Surrogate-model predictions

Formula; System; Method; Result
4H-SiC; vanadium replacing silicon neighboring strontium replacing carbon; surrogate DFT-HSE06; binding energy (positive if they attract) (Sr_C(0) + vanadium_Si(0) → Sr_C–vanadium_Si(0)) 1.84 eV
monoclinic HfO2; Ba on Hf's site next to La on Hf's site; ML-predicted HSE06; neutral-state association energy 0.7 eV